According to ML-r²SCAN, the (10-11) surface of BCdIn [P-62m] has an E_surf of 0.5 J/m2. At the ML-r²SCAN level, VPd2 on GaN(10-10) shows an interfacial energy of 1.4 J/m2.